Surrogate-model predictions for real and hypothetical materials

[ML-DFT (r2SCAN)] In3Cu2Ti3 (P-3) (remark: without LO-TO splitting): highest-frequency Γ mode without LO–TO splitting = 255 cm^-1
[ML-DFT (r2SCAN)] RuCuN3 (P63/mmc) (remark: without LO-TO splitting): highest-frequency Γ mode without LO–TO splitting = 1372 cm^-1
[ML-DFT (r2SCAN)] Pt4In5Hf6N5O20 (Cm) (remark: without LO-TO splitting): highest-frequency Γ mode without LO–TO splitting = 812 cm^-1
[ML-DFT (r2SCAN)] Sc2Y6Se3S9 (P-1) (remark: without LO-TO splitting): highest-frequency Γ mode without LO–TO splitting = 335 cm^-1
[ML-r2SCANh] W3Rb2O10 (C2/c) (remark: without LO-TO splitting): highest-frequency Γ mode without LO–TO splitting = 994 cm^-1
[ML-PBEsol+U] InFeN2O8 (Imm2) (remark: without LO-TO splitting): highest-frequency Γ mode without LO–TO splitting = 1388 cm^-1
[ML-DFT (r2SCAN)] NbTmBa2O6 (P21/c) (remark: without LO-TO splitting): highest-frequency Γ mode without LO–TO splitting = 811 cm^-1
[ML-hybrid DFT (HSE06)] RbSrPO4 (Pnma) (remark: without LO-TO splitting): highest-frequency Γ mode without LO–TO splitting = 1105 cm^-1
[ML-DFT (r2SCAN)] cesium arsenate (Cs3AsO4) (Pnma) (remark: without LO-TO splitting): highest-frequency Γ mode without LO–TO splitting = 802 cm^-1
[ML-DFT (r2SCAN)] Ni2HfTe2 (Pnma) (remark: without LO-TO splitting): highest-frequency Γ mode without LO–TO splitting = 242 cm^-1
[ML-DFT (r2SCAN)] zinc metavanadate (ZnV2O6) (P321) (remark: without LO-TO splitting): highest-frequency Γ mode without LO–TO splitting = 886 cm^-1
[ML-DFT (r2SCAN)] Bi4Ge5OsO18 (P1) (remark: without LO-TO splitting): highest-frequency Γ mode without LO–TO splitting = 881 cm^-1
[ML-r2SCAN+U] FeBe2F6 (P42/mnm) (remark: without LO-TO splitting): highest-frequency Γ mode without LO–TO splitting = 868 cm^-1
[ML-DFT (r2SCAN)] Na2GaO2(OH) (Pnma) (remark: without LO-TO splitting): highest-frequency Γ mode without LO–TO splitting = 3238 cm^-1
[ML-DFT (r2SCAN)] Ag2Ba5F12 (C2/m) (remark: without LO-TO splitting): highest-frequency Γ mode without LO–TO splitting = 355 cm^-1
[ML-r2SCANh] BaSrZr2Te6 (Pmc21) (remark: without LO-TO splitting): highest-frequency Γ mode without LO–TO splitting = 213 cm^-1
[ML-DFT (r2SCAN)] ScS2 (C2/m) (remark: without LO-TO splitting): highest-frequency Γ mode without LO–TO splitting = 448 cm^-1
[ML-DFT (r2SCAN)] sodium dihydrogen phosphate (NaH2PO4) (P21/c) (remark: without LO-TO splitting): highest-frequency Γ mode without LO–TO splitting = 3078 cm^-1
[ML-r2SCAN+U] Cu4La4O9 (Pm) (remark: without LO-TO splitting): highest-frequency Γ mode without LO–TO splitting = 633 cm^-1
[ML-DFT (r2SCAN)] TaRu (Pm-3m) (remark: without LO-TO splitting): highest-frequency Γ mode without LO–TO splitting = 139 cm^-1
[ML-DFT (r2SCAN)] B2O2(SO3) (P1) (remark: without LO-TO splitting): highest-frequency Γ mode without LO–TO splitting = 1500 cm^-1
[ML-DFT (r2SCAN)] GdLaSeO2 (P-1) (remark: without LO-TO splitting): highest-frequency Γ mode without LO–TO splitting = 506 cm^-1
[ML-r2SCAN+U] Fe5Bi4LaS15 (P1) (remark: without LO-TO splitting): highest-frequency Γ mode without LO–TO splitting = 378 cm^-1
[ML-r2SCAN+rVV10] SnGeSb4Te8 (R-3m) (remark: without LO-TO splitting): highest-frequency Γ mode without LO–TO splitting = 165 cm^-1